# Output of a DFT surrogate for possibly hypothetical materials

1. AgH7C5O2 in P21/c: ML-r²SCAN+rVV10 hole mass 3.11 m_e
2. Tm2V2O7 in P1: ML-r²SCAN+U hole mass 5.6 m_e
3. K7NbAs4 in Pmn2_1: ML-r²SCAN+rVV10 hole mass 5.6 m_e
4. ordered Ga0.5Al0.5Se0.5S0.5 in P6_3mc: ML-HSE06 with spin-orbit coupling where it matters, averaged at 300 K, over all directions mean hole mass in HSE06 0.50 mₑ
5. LuV3O9 in P2_1/m: ML-DFT (r2SCAN) hole mass 7.1 m_e
6. K3Al2V2Mo2O14 in P-42m: ML-r²SCAN+U hole mass 4.9 m_e
7. ordered Zn0.5Cd6Hg0.5HS7Cl in Cm: ML-r²SCAN+rVV10 hole mass 1.61 m_e
8. ordered Sr3Sb1.5P0.5 in P31m: ML-r²SCAN+rVV10 hole mass 0.93 m_e
9. KTlCu2Cl6 in R-3: ML-r²SCAN+rVV10 hole mass 7.5 m_e
10. Sc14Ni7Mo5O40 in Pm-3m: ML-r²SCAN+U hole mass 8.6 m_e
11. Cs2CrAgW3Cl15 in P2_12_12_1: ML-r²SCAN+U+rVV10 hole mass 13.7 m_e
12. VH2Br3 in P6_3/mmc: ML-r²SCAN+U+rVV10 hole mass 4.1 m_e
13. Li4CrFe4Cl16 in Fmm2: ML-r²SCAN+U hole mass 15.9 m_e
14. Tl4Nb2S11 in P-1: ML-r²SCAN+rVV10 hole mass 2.27 m_e
15. TlSmW2O8 in C2/c: ML-r²SCAN+rVV10 hole mass 2.37 m_e
16. CsAg3I4 in C2/m: ML-r²SCAN+rVV10 hole mass 1.01 m_e
17. Ba16V9Cr3O40 in I-42d: ML-r²SCAN+U hole mass 20.7 m_e
18. zinc hexafluorozirconate (ZnZrF6) in Cmme: ML-DFT (r2SCAN) hole mass 2.13 m_e
19. BaCl2·6H2O in C2/m: ML-r²SCAN+rVV10 hole mass 4.6 m_e
20. Cs3SbH2 in P-1: ML-DFT (r2SCAN) hole mass 3.3 m_e
21. Na15H15N3OS in P-1: ML-r²SCAN+rVV10 hole mass 15.3 m_e
22. TiAl6Sn3N2O22 in C2/c: ML-r²SCAN+rVV10, averaged at 300 K mean hole mass 5.1 mₑ
23. Ag2PuCl8 in P2_1/m: ML-r²SCAN+rVV10 hole mass 3.3 m_e
24. LaAl3C3 in R3m: ML-DFT (r2SCAN) hole mass 0.72 m_e